Surrogate-model predictions

Hf5Al3N(10-10) on top of HoAuSn(110) by ML-r2SCAN+rVV10 (remark: this method failed a lab check: work of separation) -> ideal work of separation 2.68 J m⁻²
LaPb3(111) on top of PtTe(0001) by ML-r2SCAN+rVV10 -> ideal work of separation 0.98 J m⁻²
Fd-3m YRh2(111) on P63/mmc Tm(0001) by ML-r2SCAN+rVV10 -> ideal work of separation 3.4 J m⁻²
Fm-3m AcH2(111) on Fm-3m DyH2(111) by ML-r2SCAN+rVV10 -> ideal work of separation 0.93 J m⁻²
GdAlO3(100) on top of CaF2(110) by ML-r2SCAN+rVV10 -> ideal work of separation 1.69 J m⁻²
Cmcm ZrGe2(010) on C2/m Hf2Te(001) by ML-r2SCAN+rVV10 -> ideal work of separation 1.87 J m⁻²
I4/mmm MoSi2(001) on Pmc21 ScAlN2(010) [wurtzite (10-10)] by ML-r2SCAN+rVV10 (remark: this method failed a lab check: work of separation) -> ideal work of separation 2.47 J m⁻²
PdGa(110) on top of Nb3Al2C(110) by ML-r2SCAN+rVV10 -> ideal work of separation 3.52 J m⁻²
Pd3Sn(111) on top of DyH2(111) by ML-r2SCAN+rVV10 -> ideal work of separation 2.28 J m⁻²
Nb2Se(001) on top of A15 W(110) by ML-r2SCAN+rVV10 -> ideal work of separation 2.97 J m⁻²
Ir2P(111) on top of BaPd(010) by ML-r2SCAN+rVV10 -> ideal work of separation 1.79 J m⁻²
Y2C3(100) on top of MgS(100) by ML-r2SCAN+rVV10 (remark: this method failed a lab check: work of separation) -> ideal work of separation 0.99 J m⁻²
ZrAl3(101) on top of WSi2(110) by ML-r2SCAN+rVV10 -> ideal work of separation 3.22 J m⁻²
NiSi2(110) on top of NbRh3(100) by ML-r2SCAN+rVV10 -> ideal work of separation 4.35 J m⁻²
Re(0001) on top of Lu2Si2O7(110) by ML-r2SCAN+rVV10 (remark: this method failed a lab check: work of separation) -> ideal work of separation 1.16 J m⁻²
V6Si5(010) on top of FePt(101) by ML-r2SCAN+rVV10 -> ideal work of separation 4.17 J m⁻²